Machine-learning estimates, not calculations

At the estimated r2SCAN+rVV10 level, AgAlSe2(101) [I-42d]/AlInAs2(100) [P-4m2] [zincblende (110)] shows a work of separation of 0.5 J/m².

At the estimated r2SCAN+rVV10 level, ZnGa2O4(100) [Fd-3m]/PrOBr(001) [P4/nmm] shows a work of separation of 1.1 J/m².

According to estimated r2SCAN+rVV10, HfB2(10-11) [P6/mmm]/BaI2(101) [Pnma] (remark: this method failed a lab check: work of separation) has a work of separation of 0.6 J/m².

At the estimated r2SCAN+rVV10 level, YSe(100) [Fm-3m]/ScPO4(110) [I41/amd] (remark: this method failed a lab check: work of separation) shows a work of separation of 0.7 J/m².

According to estimated r2SCAN+rVV10, TiC(100) [Fm-3m]/TbMg(100) [Pm-3m] has a work of separation of 2.4 J/m².

At the estimated r2SCAN+rVV10 level, a film of Au(111) on Mo5Si3(101) (remark: this method has passed no lab check, and failed one on pairs that react) shows a work of separation of 2.7 J/m².

According to estimated r2SCAN+rVV10, PtTe2(0001) [P-3m1]/LaRu2(111) [Fd-3m] has a work of separation of 1.8 J/m².

According to estimated r2SCAN+rVV10, a film of Sr(001) on PdCoO2(01−12) (remark: this method has passed no lab check, and failed one on pairs that react) has a work of separation of 2.1 J/m².

According to estimated r2SCAN+rVV10, Cmc21 MoP2(021) on P63/mmc Ti2GaC(10-10) has a work of separation of 1.9 J/m².

At the estimated r2SCAN+rVV10 level, Ag2BaSnS4(100) [I222]/NaN3(01-12) [R-3m] shows a work of separation of 0.3 J/m².

According to estimated r2SCAN+rVV10, PdCu3(111) [Pm-3m]/Na2O(111) [Fm-3m] (remark: this method failed a lab check: work of separation) has a work of separation of 0.6 J/m².

According to estimated r2SCAN+rVV10, CuAu(101) on YAlO3(100) (orthorhombic perovskite structure) (remark: this method failed a lab check: a work of adhesion's change between two substrates) has a work of separation of 1.1 J/m².

According to estimated r2SCAN+rVV10, Al(100) [Fm-3m]/PrScO3(001) [Pnma] (remark: this method failed a lab check: work of separation) has a work of separation of 1.5 J/m².

According to estimated r2SCAN+rVV10, Sn(100) [I41/amd]/Mg2SiO4(100) [Pnma] (remark: this method failed a lab check: work of separation) has a work of separation of 0.5 J/m².

At the estimated r2SCAN+rVV10 level, GdGaO3(100) [Pnma]/ZnTiO3(10-14) [R-3] shows a work of separation of 2.3 J/m².

At the estimated r2SCAN+rVV10 level, InTe(100) [Fm-3m]/AlO2H(100) [Pnma] (remark: this method failed a lab check: work of separation) shows a work of separation of 0.4 J/m².

According to estimated r2SCAN+rVV10, P-6m2 NbN(10-10) on Fm-3m LaS(100) has a work of separation of 2.2 J/m².

At the estimated r2SCAN+rVV10 level, Cmcm NbB(001) on R-3c Ni3C(10-14) shows a work of separation of 4.9 J/m².

At the estimated r2SCAN+rVV10 level, SmSI(0001) [R-3m]/CaF2(111) [Fm-3m] shows a work of separation of 0.2 J/m².

At the estimated r2SCAN+rVV10 level, Ca2Si(100) [Pnma]/TiO2(100) [P42/mnm] shows a work of separation of 1.2 J/m².

At the estimated r2SCAN+rVV10 level, VB(010) [Cmcm]/TbHg(110) [Pm-3m] shows a work of separation of 3.4 J/m².

At the estimated r2SCAN+rVV10 level, Fm-3m Pd(100) on Pnma Na2S5(110) (remark: this method failed a lab check: work of separation) shows a work of separation of 1.9 J/m².

At the estimated r2SCAN+rVV10 level, Y2BiO2(001) [I4/mmm]/Sr2In2O5(100) [Ima2] (remark: this method failed a lab check: work of separation) shows a work of separation of 3.6 J/m².

At the estimated r2SCAN+rVV10 level, ZrMo2(100) [Fd-3m]/PtSe2(0001) [P-3m1] shows a work of separation of 2.8 J/m².